Estimates from a network trained on simulations:

[ML-DFT (r2SCAN)] NiGdGe (Pnma): lowest plasmon = 16 eV
[ML-DFT (r2SCAN)] Sc4NiNb2In (R-3m): lowest plasmon = 14 eV